# ML estimates for real and hypothetical materials

With ML-r2SCAN+rVV10, we obtain for Gd₆RhCl₁₂ (R-3, no. 148) a me* of 9.0 m_e.
Calculations on C₅H₅O₂P₃ (P2₁/m, no. 11) with ML-r2SCAN+rVV10 yield a me* of 2.57 m_e.